formula	space group	method	unscreened plasma energy (minimum over polarisation directions) [eV]
TiZnRhPt	#99	ML-r2SCAN	3.11